Surrogate-model predictions (not calculations).

InP–In0.125Al0.875As0.375P0.625 heterointerface (substrate: In0.125Al0.875As(001)) | ML-HSE06 with spin–orbit coupling (remark: this method failed a lab check) | valence band offset Ev(first layer) − Ev(second layer) 0.28 eV
YI3(0001)/GaS(0001) stack | ML-r2SCAN+rVV10 (remark: this method failed a lab check) | work of separation 0.17 J/m2
a-(SiO2)0.63(P2O5)0.226(B2O3)0.082(Al2O3)0.062 | ML-r2SCAN with HSE06's shift (remark: a learned potential made the glass; this method failed a lab check) | predicted Tauc bandgap Eg 7.67 eV
Fe4Ga3O12Y in Pm, temperature: 300 K | ML-r2SCAN+U | κ_lat without phonon-isotope scattering 6.9 W/(m K)